Properties predicted by machine learning for real and hypothetical materials.

We ran ML-r²SCAN on Nd3Ti2InAgC2 [I4mm, No. 107] (remark: without LO-TO splitting) and found that its ω_max(Γ) is 535 cm⁻¹.
We ran ML-r2SCAN with HSE06's shift on non-crystalline Al–Ti–Sc–O (15 at.% Al, 12.4 at.% Ti, 10.1 at.% Sc and 62.5 at.% O) (remark: a learned potential made the glass; this method failed a lab check) and found that its predicted Tauc band gap is 4.39 eV.
When LaAl0.5Lu0.5O3/BaZrO3 on K0.5Ag0.5TaO3(001) is calculated with an ML model of a dielectric-dependent hybrid with spin–orbit coupling (remark: this method failed a lab check), the E_c(second layer) - E_c(first layer) is -1.95 eV.
We ran ML-r2SCAN+U, with HSE06's ε∞ on VSiO3 [P6] and found that its total (electronic + ionic) dielectric constant is 6.34.
We ran an ML model of a learned potential on non-crystalline AlSbTeSe (atomic ratio Al:Sb:Te:Se = 14:25:48:13) and found that its mass density (ρ) is 5.34 g/cc.
We ran ML-HSE on the (20-1) facet of Li5CuS3 (lithium copper sulfide) [C2/c, No. 15] (from the bulk band edges) and found that its IP is 4.40 eV.
We ran ML-r2SCAN and r2SCAN+rVV10 on KInI2 (potassium indium iodide) [P4/mmm, No. 123] and found that its total (electronic + ionic) dielectric constant is 19.9.
When SrHf0.75Ti0.25O3/Ba0.5Sr0.5Zr0.75Sn0.25O3 on SrZrO3(001) is calculated with an ML model of a dielectric-dependent hybrid with spin–orbit coupling (remark: this method failed a lab check), the E_c(second layer) - E_c(first layer) is 0.99 eV.
We ran ML-HSE06 on a learned potential's paths on vacancy-mediated Cs self-diffusion in caesium zirconate [Cmme, No. 67] (ion charge: 3, path: the easiest) and found that its migration energy is 0.45 eV.
We ran ML-r²SCAN on intermetallic La4Fe3Co (02-21) [R-3m, No. 166] and found that its specific surface energy is 0.77 J/m².
When SrAcGaTiO6 [P2/c, No. 13] is calculated with ML-r2SCANh, the electronic part of the relative permittivity (ε_el) is 4.61.
When the SiGe(110)/Y5Si3 interface is calculated with ML-r2SCAN with HSE06 band edges (remark: this method failed a lab check), the Schottky barrier Φ_n is 0.54 eV.
When Mn3Zn3B2Sb [P42/mcm, No. 132] is calculated with ML-GGA-PBEsol, the bulk modulus B is 139 GPa.
We ran ML-r²SCAN on intermetallic TiZnAl [Pnma, No. 62] and found that its heat of formation is -0.34 eV per atom.
We ran ML-r²SCAN on the AlN(0001)/CuSe2 interface and found that its interfacial energy is 1.59 J/m².
When Ba2CuRuO6 [P63/mmc] is calculated with ML-DD-r2SCANH with spin-orbit coupling, the predicted band gap is 1.20 eV.
When Na3Sc2TiS6 (sodium scandium titanium sulfide) [C2/m, No. 12] is calculated with ML-r2SCAN and r2SCAN+rVV10, the electronic part of the relative permittivity (ε_el) is 5.83.
We ran ML-r2SCAN+rVV10 on non-crystalline GeSiTe (atomic ratio Ge:Si:Te = 24:22:54) (remark: a learned potential made the glass) and found that its mass density (ρ) is 4.77 g/cc.
When the Dy_Sr defect in SrMg2S3 (strontium magnesium sulfide) [P-3m1, No. 164] (growth conditions giving the lowest defect formation energy) is calculated with ML-r2SCAN with HSE06 band edges (remark: further charges may be stable), the midgap formation energy is -1.06 eV.
We ran ML-HSE06 with spin–orbit coupling on the junction between In0.25Ga0.75As0.3125Sb0.6875 and MgSe0.8125S0.1875, (001) orientation, at the in-plane lattice constant of CdSe (remark: this method failed a lab check) and found that its E_v(first layer) - E_v(second layer) is 2.21 eV.
We ran ML-HSE on Sc2RhAgC [P4/mmm] and found that its predicted band gap is 0.00 eV.
We ran ML-r²SCAN on IrPt2B2 [C2/m] and found that its predicted band gap is 0.00 eV.
We ran ML-r2SCAN+rVV10 on non-crystalline GaSbTe (atomic ratio Ga:Sb:Te = 12:86:2) (remark: a learned potential made the glass) and found that its Young's modulus of elasticity is 34.6 GPa.
We ran ML-r2SCAN+rVV10 on Ba2ScInS5 (barium scandium indium sulfide) [Cmc21, No. 36] and found that its valence-band hole effective mass is 1.51 m_e.